# Estimates from a network trained on simulations for materials that may not exist (not calculations)

We ran ML-r2SCAN on Au₅Ca₂Ga₅ (space group #38) and found that its resistivity times mean free path is 23 ×10⁻¹⁶ Ω m².
When Rh₄TaV₅ (space group #123) is calculated with ML-r2SCAN, the resistivity times mean free path is 11 ×10⁻¹⁶ Ω m².
When MnMo₂Pd₃Sr₂Ta₄ (space group #46) is calculated with ML-r2SCAN, the resistivity times mean free path is 24 ×10⁻¹⁶ Ω m².
When Ca2PdAg (space group P4/mmm) is calculated with ML-r2SCAN, the resistivity times mean free path is 14 ×10⁻¹⁶ Ω m².
We ran ML-r2SCAN on Pt₆Sr (space group #125) and found that its resistivity times mean free path is 13 ×10⁻¹⁶ Ω m².
We ran ML-r2SCAN on B₂Co₂Pd (space group #127) and found that its resistivity times mean free path is 15 ×10⁻¹⁶ Ω m².
When Al₆Ga₂Si (space group #189) is calculated with ML-r2SCAN, the resistivity times mean free path is 8 ×10⁻¹⁶ Ω m².
When Cu₂HfIn₄Ti (space group #99) is calculated with ML-r2SCAN, the resistivity times mean free path is 17 ×10⁻¹⁶ Ω m².
We ran ML-r2SCAN on MoRu₄₀Si₃₉ (space group #87) and found that its resistivity times mean free path is 38 ×10⁻¹⁶ Ω m².
We ran ML-r2SCAN on In₃MoTi₄ (space group #123) and found that its resistivity times mean free path is 24 ×10⁻¹⁶ Ω m².
We ran ML-r2SCAN on S₄SbSc₅ (space group #71) and found that its resistivity times mean free path is 13 ×10⁻¹⁶ Ω m².
When Ni2Pd8Ag (space group C2/m) is calculated with ML-r2SCAN, the resistivity times mean free path is 13 ×10⁻¹⁶ Ω m².